Estimates, from a fitted model

Each compound, then its ML-estimated thermal conductivity [W/(m K)]
Sr3SmRh2O9 1.84
CuLiSn 50
VLaP 3.97
AlBaPF10 1.28
Fe3PrC15N9F15 2.45
AgI0.95Br0.05 0.235
CoTaP 9.1
TlH3 3.28
CsSe 0.69
LiY0.52Lu0.48F4 4.18
LaK3F6 1.82
VTiAs 9.4
CoNi(CO3)2 5.01
K2Si3GeO9 2.45
Tl3SbSe3 0.318
Pb6NdCs6I15Cl6 0.215